Surrogate-model predictions

{"compound": "cubic Laves phase YRh2 (111) with a cubic LaSb (100) overlayer", "method": "ML-r²SCAN+rVV10", "separation work [J/m²]": 2}
{"compound": "cubic HfPdSn (100) with a B2 HoHg (111) overlayer", "method": "ML-r²SCAN+rVV10", "remark": "this method failed a lab check: work of separation", "separation work [J/m²]": 2.6}
{"compound": "cubic In2O3 (100) with a cubic LaSb (100) overlayer", "method": "ML-r²SCAN+rVV10", "remark": "this method failed a lab check: work of separation", "separation work [J/m²]": 2.1}
{"compound": "hexagonal NbN (10-12) with a monoclinic Nb6C5 (11-1) overlayer", "method": "ML-r²SCAN+rVV10", "separation work [J/m²]": 3.7}
{"compound": "Pm-3n Mo3Ga(100) on Fm-3m KI(100)", "method": "ML-r²SCAN+rVV10", "remark": "this method failed a lab check: work of separation", "separation work [J/m²]": 0.9}
{"compound": "Im-3m Li(110) on R-3m LaCuO2(11-20)", "method": "ML-r²SCAN+rVV10", "remark": "this method failed a lab check: work of separation", "separation work [J/m²]": 1}
{"compound": "P63/mmc Zr(0001) on P63/mmc V2AlC(0001)", "method": "ML-r²SCAN+rVV10", "separation work [J/m²]": 4.4}
{"compound": "tetragonal Nb5Si3 (110) with a hexagonal V2AlC (0001) overlayer", "method": "ML-r²SCAN+rVV10", "separation work [J/m²]": 4.9}
{"compound": "scheelite ZrGeO4 (112) with a wurtzite CuI (10-10) overlayer", "method": "ML-r²SCAN+rVV10", "separation work [J/m²]": 0.4}
{"compound": "face-centered cubic Pd (110) with an orthorhombic YSi (111) overlayer", "method": "ML-r²SCAN+rVV10", "separation work [J/m²]": 3.9}
{"compound": "P4/mbm V3B2(110) on P4/nmm AgLaOS(102)", "method": "ML-r²SCAN+rVV10", "remark": "this method failed a lab check: work of separation", "separation work [J/m²]": 2.7}
{"compound": "P-62m Pd2Ge(10-10) on Fm-3m Co2MnSi(111)", "method": "ML-r²SCAN+rVV10", "separation work [J/m²]": 3.9}